Compound, Space group, Case, Theory, Remark, Result
LuFeTeO6, "P-31c, no. 163", -, ML-r2SCAN+U, -, formation energy from the elements -2.20 eV/atom
SrTeO4(100), "I4_1/amd, no. 141", -, ML-r²SCAN, -, ionization energy 7.60 eV
"a-Si–Sb–Se–S (14 at.% Si, 39 at.% Sb, 7 at.% Se and 40 at.% S)", -, -, ML-r2SCAN with HSE06's shift, a learned potential made the glass; this method failed a lab check, predicted Tauc bandgap Eg 0.96 eV
NaPuMoWO8, "I-4, no. 82", -, ML-r2SCAN+U, -, shear modulus G 33.9 GPa
"interface between BePd and a-HfO2, with 2 O/nm² at the interface", -, -, ML-r²SCAN, a learned potential made the glass; this method failed a lab check, gate electrode EWF 4.16 eV
PbGa4O7, C2/c, -, ML-r²SCAN, -, average electron effective mass 0.66 m₀
ZnSe, "F-43m, no. 216", "neutral Se-site vacancy, Se-rich", ML-r2SCAN+rVV10, -, formation energy 3.94 eV
InTaO4(001), "C2/m, no. 12", -, ML-r²SCAN, -, OH adsorption energy (r2SCAN) 1.99 eV
Au5PBi, "P4/mmm, no. 123", -, ML-HSE06, -, predicted energy band gap 0.00 eV
NaLiBi2Te2S2, "R-3m, no. 166", -, ML-r2SCAN+rVV10, -, bulk elastic modulus 38.4 GPa
KZr2N3, "R3m, no. 160", "neutral N-site vacancy, N-rich", ML-r²SCAN, -, formation energy 3.55 eV
β-Al0.25In0.5Ga1.25O3/β-Al1.25In0.25Ga0.5O3 on β-Al1.5Ga0.5O3(010), -, -, an ML model of a dielectric-dependent hybrid + SOC, this method failed a lab check, ΔEv (β-Al0.25In0.5Ga1.25O3 relative to β-Al1.25In0.25Ga0.5O3) 0.36 eV